Estimated by a model fitted to DFT

1. film of Sc(0001) on 4H-type SiC(10−10): estimated r2SCAN+rVV10 (remark: this method failed its lab check) interfacial work of separation 4.1 J/m^2
2. monoclinic V2O5(001) with a hexagonal C(0001) overlayer: estimated r2SCAN+rVV10 (remark: this method failed a lab check: work of separation) interfacial work of separation 0.3 J/m^2
3. body-centered tetragonal In(101) with a cubic LaPb3(111) overlayer: estimated r2SCAN+rVV10 interfacial work of separation 1.1 J/m^2
4. fluorite-type NiSi2(111) with a cubic TiIr3(100) overlayer: estimated r2SCAN+rVV10 interfacial work of separation 4.6 J/m^2
5. film of La(111) on Y-terminated YB2(0001): estimated r2SCAN+rVV10 (remark: this method has passed no lab check, and failed one on pairs that react) interfacial work of separation 1.7 J/m^2
6. Fm-3m HfB12(100) on P6/mmm LaCu2(0001): estimated r2SCAN+rVV10 interfacial work of separation 3.4 J/m^2
7. hexagonal WC(10-11) with a fluorite-type PrH2(111) overlayer: estimated r2SCAN+rVV10 interfacial work of separation 2.8 J/m^2
8. trigonal SrZn2P2(10-11) with a hexagonal Cd(10-10) overlayer: estimated r2SCAN+rVV10 (remark: this method failed a lab check: work of separation) interfacial work of separation 0.7 J/m^2